amorphous Ta90B10 oxide / ML-r²SCAN+rVV10 (remark: a learned potential made the glass) / Young's modulus E: 88 GPa
PaU₇TeH₈Se₇S₈ (C2/c) / ML-HSE06 / estimated E_gap: 1.50 eV
TaGaHf glass (atomic ratio Ta:Ga:Hf = 80:13:7) / ML-r2SCAN (remark: a learned potential made the glass; the modulus is about 15% above a fully relaxed glass's) / Young's modulus E: 139 GPa
Li10N3I (P-6m2), Te on I's site / ML-HSE06 (remark: further charges may be stable) / (0/1−) charge transition level above the VBM: 0.71 eV
In(101) on LiTaO3(11−20) (lithium niobate structure) / ML-r²SCAN+rVV10 (remark: this method failed a lab check) / work of separation: 0.53 J/m²
AlAs₀.₉₃₇₅Sb₀.₀₆₂₅/Al₀.₉₃₇₅Ga₀.₀₆₂₅As₀.₈₁₂₅P₀.₁₈₇₅ heterojunction (substrate: AlAs₀.₃₇₅Sb₀.₆₂₅(001)) / ML-HSE06 + spin-orbit coupling (remark: this method failed a lab check) / Ev(AlAs₀.₉₃₇₅Sb₀.₀₆₂₅) - Ev(Al₀.₉₃₇₅Ga₀.₀₆₂₅As₀.₈₁₂₅P₀.₁₈₇₅): 0.07 eV
hexagonal WC (10-10) contact on monoclinic PaOBr₃ (10-1) / ML-r²SCAN+rVV10 with HSE06 band edges (remark: this method failed a lab check) / Schottky barrier height for electrons: 1.20 eV
Ge–Sr–Al–Sn–O glass (26.8 at.% Ge, 4.9 at.% Sr, 1.8 at.% Al, 1.8 at.% Sn and 64.7 at.% O) / ML-r²SCAN+rVV10 (remark: a learned potential made the glass) / energy of formation ΔEf: -1.99 eV atom⁻¹